Surrogate-model predictions

With ML-HSE, we obtain for a native nitrogen interstitial complexed with a carbon-for-nitrogen substitution in wurtzite GaN in P63mc (remark: shallow levels aren't counted) an acceptor ionization energy (0/1-) of 2.98 eV.
With estimated HSE, we obtain for a lanthanum-for-carbon substitution complexed with a gallium-for-silicon substitution in 4H-SiC (remark: shallow levels aren't counted) a (1-/2-) defect level above the top of the valence band of 2.89 eV.
Calculations on an yttrium-for-zirconium substitution complexed with a nitrogen-for-oxygen substitution in monoclinic HfZrO4 in Pc (an ordered alloy) with ML-predicted HSE (remark: shallow levels aren't counted) yield a (0/2-) defect level above the top of the valence band of 2.17 eV.
Calculations on a copper interstitial complexed with a substitutional tellurium impurity in diamond cubic Si in Fd-3m with ML-HSE (remark: shallow levels aren't counted) yield a (3+/2+) defect level above the top of the valence band of 0.15 eV.